These calculated values have been blurred a little, so none is exact

According to approximate HSE06, C substituting for O as a nearest neighbour of one Y atom in place of a host Zr atom in monoclinic ZrO2 (P21/c) has a binding energy (positive if they attract) (C_O(-2) + Y_Zr(-1) → C_O–Y_Zr(-3)) of -0.33 eV.
At the approximate HSE06 level, the Zr_Al-H_i pair in wurtzite AlN shows a charge-conserving binding energy for Zr_Al(+1) + H_i(-1) → Zr_Al–H_i(0) of 0.73 eV.
According to approximate HSE06, Ta on the Hf sublattice and the Sc-on-Hf substitution side by side in HfZrO4 (Pc) (an ordered alloy) has an energy released by the reaction Sc_Hf(0) + Ta_Hf(+1) → Sc_Hf–Ta_Hf(+1) of 0.27 eV.
According to approximate HSE06, the Hf_Y-V_O pair in cubic Y2O3 (Ia-3) has a fixed-charge binding energy for Hf_Y(+1) + v_O(0) → Hf_Y–v_O(+1) of 0.26 eV.
At the approximate HSE06 level, the C_Si-V_Si pair in SiGe, ordered as zinc blende (the real alloy is random) (remark: C_Si–v_Si can rearrange into a lower defect; C_Si(0) can rearrange into a lower defect) shows a binding energy (positive if they attract) (C_Si(0) + v_Si(+1) → C_Si–v_Si(+1)) of 0.19 eV.
At the approximate HSE06 level, a single Sn atom replacing Ge with C on the Ge sublattice as its nearest neighbour in germanium shows a binding energy (attraction positive) for C_Ge(0) + Sn_Ge(0) → C_Ge–Sn_Ge(0) of 0.35 eV.
At the approximate HSE06 level, a Nb_Ti substitution beside a F atom occupying an O site in tetragonal SrTiO3 (remark: sensitive to the host's soft mode; the perfect host can distort, which the reference lacks) shows a E_B (neutral) of -0.38 eV.
At the approximate HSE06 level, the nearest-neighbour configuration of the Ga monovacancy and In on the Ga sublattice in wurtzite GaN (P63mc) (remark: In_Ga–v_Ga can rearrange into a lower defect) shows a binding energy (positive if they attract) (In_Ga(0) + v_Ga(-1) → In_Ga–v_Ga(-1)) of 0.14 eV.